# Estimates from a network trained on simulations for real and hypothetical materials

formula	space group	theory	wavelength (dip in reflectance) [nm]
Al3NiSc2Zr3	P-62m, no. 189	ML-r²SCAN	523
Rh3ThZn2	P-3m1, no. 164	ML-r²SCAN	520
Be2F4NdYb	C2/m, no. 12	ML-r²SCAN	486
LuV6S8	P2/c	ML-r²SCAN	524
Al6Cu11Sn4Rh	R-3m	ML-r²SCAN	553
IrMn2O6	C2/m, no. 12	ML-r²SCAN+U	534
BaTaSb	I4/mmm	ML-r²SCAN	575
Cu9In2Zr	R-3m, no. 166	ML-r²SCAN	486
GaSn3As	C2/m	ML-r²SCAN+rVV10	526
Ag8AlPt2Sc2	R-3m, no. 166	ML-r²SCAN	454
Cr2Ir2Mo4Rh2Ta5	P1, no. 1	ML-r²SCAN	500
Au6InZr	Pmm2, no. 25	ML-r²SCAN	497
Ca2PtSi2	P-31m, no. 162	ML-r²SCAN	610
Ru3In	Imm2	ML-r²SCAN	545
Cu5PZr	P4/mmm, no. 123	ML-r²SCAN	531
Ga6MgSr2Zr	Cm, no. 8	ML-r²SCAN	594